{"compound": "Ca₂InGe₂", "space_group": "P4/mbm", "method": "ML-PBEsol", "shear modulus [GPa]": 35.1}
{"compound": "Zn₃Ga₂Se₆", "space_group": "R3", "method": "ML-r2SCAN+rVV10", "shear modulus [GPa]": 26.9}
{"compound": "Ca₄Zn₃Al", "space_group": "Pmmm", "method": "ML-r2SCAN", "shear modulus [GPa]": 25.3}
{"compound": "Li₁₃CuTeI₁₇Br", "space_group": "P4₁22", "method": "ML-r2SCAN", "shear modulus [GPa]": 7.6}
{"compound": "H₁₅C₂₂SN₃O₅", "space_group": "P2₁/c", "method": "ML-r2SCAN+rVV10", "shear modulus [GPa]": 6.0}
{"compound": "NaU₃AgTe₂O₁₄", "space_group": "C2/c", "method": "ML-r2SCAN", "shear modulus [GPa]": 29.0}
{"compound": "Nb₃Ni₄Si₂", "space_group": "Cmcm", "method": "ML-r2SCAN", "shear modulus [GPa]": 114}
{"compound": "CaCu₃B₅", "space_group": "I222", "method": "ML-PBEsol", "shear modulus [GPa]": 103}